Surrogate-model predictions

1. Pnma YF3(010) on P4/nmm BaZrN2(001): surrogate r2SCAN+rVV10 interfacial work of separation 0.45 J m-2
2. B32 LiGa(111)/cubic CoSi2(111) stack: surrogate r2SCAN+rVV10 interfacial work of separation 1.68 J m-2
3. P63/mmc Hf3Al3C5(0001) on Pbcn Rh2S3(001): surrogate r2SCAN+rVV10 (remark: this method failed a lab check: work of separation) interfacial work of separation 2.66 J m-2
4. Zr(0001) on BaO-ended BaTiO3(001) (cubic perovskite structure): surrogate r2SCAN+rVV10 (remark: this method failed a lab check: a work of adhesion's change between two substrates) interfacial work of separation 1.45 J m-2
5. cubic GaN(111)A/cubic ZrO2(111) stack: surrogate r2SCAN+rVV10 interfacial work of separation 2.11 J m-2
6. tetragonal Ta2B(001)/cubic Co2MnSi(110) stack: surrogate r2SCAN+rVV10 interfacial work of separation 4.71 J m-2
7. tetragonal YSi2(001)/cubic AlAs(110) stack: surrogate r2SCAN+rVV10 (remark: this method failed a lab check: work of separation) interfacial work of separation 0.96 J m-2
8. cubic HfRu(110)/body-centered cubic Ta(100) stack: surrogate r2SCAN+rVV10 interfacial work of separation 4.22 J m-2
9. cubic HfW2(111)/rutile-type RuO2(110) stack: surrogate r2SCAN+rVV10 interfacial work of separation 5.04 J m-2
10. hexagonal NiSb(10-11)/tetragonal Ba3In2O6(001) stack: surrogate r2SCAN+rVV10 (remark: this method failed a lab check: work of separation) interfacial work of separation 1.14 J m-2
11. tetragonal Hf3Ge2(111)/cubic ScPt(110) stack: surrogate r2SCAN+rVV10 interfacial work of separation 2.84 J m-2
12. Li(110)/Y-terminated YB2(11−21) (aluminium diboride structure): surrogate r2SCAN+rVV10 (remark: this method has passed no lab check, and failed one on pairs that react) interfacial work of separation 1.35 J m-2
13. cubic ZrRh3(111)/NaCl-type KH(100) stack: surrogate r2SCAN+rVV10 (remark: this method failed a lab check: work of separation) interfacial work of separation 1.22 J m-2
14. tetragonal CoSn2(101)/hexagonal TaB2(10-12) stack: surrogate r2SCAN+rVV10 interfacial work of separation 2.46 J m-2
15. trigonal HfTe2(0001)/monoclinic NbAs2(20-1) stack: surrogate r2SCAN+rVV10 interfacial work of separation 0.45 J m-2
16. orthorhombic YAlO3(100)/orthorhombic GeS(001) stack: surrogate r2SCAN+rVV10 interfacial work of separation 0.59 J m-2